trigonal Pd3Pt2La4 (P-3m1); ML-DFT (r2SCAN); reflectance at 550 nm 44.1 %
rhombohedral Rh6PdIrCuFeGa4 (R-3m); ML-DFT (r2SCAN); reflectance at 550 nm 56.3 %
hexagonal YTa2ZrC2 (P63/mmc); ML-DFT (r2SCAN); reflectance at 550 nm 46.3 %
YCr2Pd11Pt6 (I4/mmm); ML-DFT (r2SCAN); reflectance at 550 nm 63.4 %
orthorhombic PtPdMg4La2 (Amm2); ML-DFT (r2SCAN); reflectance at 550 nm 61.0 %
triclinic RuHf4Sc (P-1); ML-DFT (r2SCAN); reflectance at 550 nm 53.1 %
Y3Mg2Ir2PdAu (Amm2); ML-DFT (r2SCAN); reflectance at 550 nm 56.1 %
rhombohedral Al3NiSc2 (R-3m); ML-DFT (r2SCAN); reflectance at 550 nm 50.3 %